Machine-learning estimates, not calculations

orthorhombic ScGe2(010)/monoclinic Nb2Se(100)
functional: ML-r²SCAN+rVV10
work of separation: 1.92 J/m2

tetragonal TlInSe2(211)/rhombohedral RbSmO2(10-14)
functional: ML-r²SCAN+rVV10
work of separation: 0.65 J/m2

Fm-3m HgPo(100) on Fm-3m Li3Sb(100)
functional: ML-r²SCAN+rVV10
remark: this method failed a lab check: work of separation
work of separation: 1.27 J/m2

face-centered cubic Ag(111)/orthorhombic FeAl3Si2(001)
functional: ML-r²SCAN+rVV10
work of separation: 2.27 J/m2

hexagonal Tb(0001)/rhombohedral Al2O3(0001)
functional: ML-r²SCAN+rVV10
remark: this method failed a lab check: work of separation
work of separation: 2.27 J/m2

P63/mcm Ti5Si3(10-11) on Pm-3m VRh3(110)
functional: ML-r²SCAN+rVV10
work of separation: 5.06 J/m2

fcc Rh(100)/tetragonal TiAlN2(001) [rock salt (100)]
functional: ML-r²SCAN+rVV10
work of separation: 3.94 J/m2

orthorhombic Ni2Ge(100)/rhombohedral BaSnF6(10-10)
functional: ML-r²SCAN+rVV10
remark: this method failed a lab check: work of separation
work of separation: 0.56 J/m2

hexagonal Tb(0001)/fluorite-type NiSi2(111)
functional: ML-r²SCAN+rVV10
work of separation: 3.8 J/m2

hexagonal CrSb(10-10)/orthorhombic HfGeTe4(010)
functional: ML-r²SCAN+rVV10
remark: this method failed a lab check: work of separation
work of separation: 0.7 J/m2

CrB-type NiB(111)/cubic CoAl(111)
functional: ML-r²SCAN+rVV10
work of separation: 4.23 J/m2

I41/amd MoB(001) on P-3m1 Sb2Te(0001)
functional: ML-r²SCAN+rVV10
work of separation: 1.26 J/m2

P63/mmc Dy(10-10) on P63/mmc MoS2(0001)
functional: ML-r²SCAN+rVV10
remark: this method failed a lab check: work of separation
work of separation: 1.63 J/m2

orthorhombic ThSe2(100)/cubic KBr(100)
functional: ML-r²SCAN+rVV10
work of separation: 0.18 J/m2

hexagonal WC(10-10)/D022 NbGa3(001)
functional: ML-r²SCAN+rVV10
work of separation: 3.62 J/m2

trigonal Se(10-10)/cubic PbS(100)
functional: ML-r²SCAN+rVV10
work of separation: 0.38 J/m2

P-3m1 BaMg2P2(0001) on P3121 BaZnO2(0001)
functional: ML-r²SCAN+rVV10
work of separation: 1.17 J/m2

Pm-3m PrCd(111) on I4/m Ti5Se4(100)
functional: ML-r²SCAN+rVV10
work of separation: 1.29 J/m2

NiAl(110) on ZrC(110) (rock salt structure)
functional: ML-r²SCAN+rVV10
remark: this method has passed no lab check, and failed one on pairs that react
work of separation: 3.51 J/m2

trigonal MgI2(0001)/monoclinic HgCdO2(100)
functional: ML-r²SCAN+rVV10
work of separation: 0.32 J/m2

Pd(111) on top of Sr-terminated SrZrO3(010)
functional: ML-r²SCAN+rVV10
remark: this method failed a lab check: a work of adhesion's change between two substrates
work of separation: 1.21 J/m2

cubic TiRu(100)/CsCl-type NdCd(100)
functional: ML-r²SCAN+rVV10
work of separation: 3.63 J/m2

cubic ScSe(100)/tetragonal MoO2(100)
functional: ML-r²SCAN+rVV10
work of separation: 1.98 J/m2

Cmcm NiB(111) on P-6m2 TaN(10-10)
functional: ML-r²SCAN+rVV10
work of separation: 2.06 J/m2

R-3m TlBiTe2(0001) on P21/c Ba2TiO4(001)
functional: ML-r²SCAN+rVV10
work of separation: 0.64 J/m2

Hf(0001) on top of YVO4(110)
functional: ML-r²SCAN+rVV10
remark: this method failed a lab check: a work of adhesion's change between two substrates
work of separation: 2.6 J/m2

hexagonal Ru(10-10)/B2 PrMg(100)
functional: ML-r²SCAN+rVV10
work of separation: 3.86 J/m2

cubic TlBr(110)/cubic Mg2Ge(111)
functional: ML-r²SCAN+rVV10
work of separation: 0.63 J/m2

cubic ZrO2(110)/rhombohedral Ga2O3(01-12)
functional: ML-r²SCAN+rVV10
work of separation: 2.03 J/m2

P4/mmm MnIr(110) on Pm-3m SrZrO3(100)
functional: ML-r²SCAN+rVV10
remark: this method failed a lab check: work of separation
work of separation: 1.75 J/m2

tetragonal TiAl(101)/hexagonal Hf2S(0001)
functional: ML-r²SCAN+rVV10
work of separation: 3.65 J/m2

Fm-3m ScSb(100) on Fm-3m ErSb(100)
functional: ML-r²SCAN+rVV10
work of separation: 1.53 J/m2